{"compound": "monolayer MoTe2 in contact with Sc(10-10)", "method": "ML-r²SCAN+rVV10", "Wad (unrelaxed) [J m-2]": 1.84}
{"compound": "monolayer BiOBr in contact with NbC(100)", "method": "ML-r²SCAN+rVV10", "Wad (unrelaxed) [J m-2]": 0.45}
{"compound": "monolayer WSSe (S side down) on Zn(0001)", "method": "ML-r²SCAN+rVV10", "Wad (unrelaxed) [J m-2]": 0.45}
{"compound": "monolayer phosphorene on Rh(110)", "method": "ML-r²SCAN+rVV10", "Wad (unrelaxed) [J m-2]": 5.04}
{"compound": "monolayer BiOI in contact with Au(110)", "method": "ML-r²SCAN+rVV10", "Wad (unrelaxed) [J m-2]": 0.52}
{"compound": "monolayer GaTe in contact with MoSi2(110)", "method": "ML-r²SCAN+rVV10", "Wad (unrelaxed) [J m-2]": 0.81}
{"compound": "monolayer SnO on Au(110)", "method": "ML-r²SCAN+rVV10", "Wad (unrelaxed) [J m-2]": 1.25}
{"compound": "monolayer arsenene in contact with Ru(0001)", "method": "ML-r²SCAN+rVV10", "Wad (unrelaxed) [J m-2]": 2.04}